Machine-learning estimates, not calculations

α-quartz SiO2 [P3221], Hf on Si's site next to S on O's site by estimated hybrid DFT (HSE06) (remark: shallow levels aren't counted) → (+3/+2) charge transition level above the VBM 0.47 eV
wurtzite AlN, magnesium on the aluminum site complexed with manganese on the aluminum site by ML-predicted hybrid DFT (HSE06) (remark: shallow levels aren't counted) → (+1/0) charge transition level above the VBM 1.14 eV
wurtzite GaN [P63mc], B on Ga's site next to Nb on Ga's site by ML-predicted hybrid DFT (HSE06) (remark: shallow levels aren't counted) → (+1/0) charge transition level above the VBM 2.65 eV
θ-Al2O3 [C2/m], In on Al's site next to N on O's site by ML-estimated hybrid DFT (HSE06) (remark: shallow levels aren't counted) → (+1/0) charge transition level above the VBM 1.31 eV
m-ZrO2, arsenic on the zirconium site complexed with interstitial fluorine by ML-estimated hybrid DFT (HSE06) (remark: shallow levels aren't counted) → (+1/0) charge transition level above the VBM 1.04 eV
monoclinic HfO2 [P21/c], boron on the hafnium site complexed with manganese on the hafnium site by ML-estimated hybrid DFT (HSE06) (remark: shallow levels aren't counted) → (+1/0) charge transition level above the VBM 0.94 eV
ordered Hf0.5Zr0.5O2 [Pc], fluorine on the oxygen site complexed with tantalum on the zirconium site, compositionally ordered alloy by ML-predicted hybrid DFT (HSE06) (remark: shallow levels aren't counted) → (0/−2) charge transition level above the VBM 5.02 eV
4H-SiC, palladium on the silicon site complexed with a native carbon interstitial by ML-hybrid DFT (HSE06) (remark: shallow levels aren't counted) → (−1/−2) charge transition level above the VBM 2.65 eV
cubic diamond (C), platinum-vacancy complex by surrogate hybrid DFT (HSE06) (remark: shallow levels aren't counted) → (+1/0) charge transition level above the VBM 1.04 eV
InGaZnO4 [P2/m], yttrium on the gallium site complexed with interstitial fluorine, compositionally ordered alloy by surrogate hybrid DFT (HSE06) (remark: shallow levels aren't counted) → (+1/0) charge transition level above the VBM 0.39 eV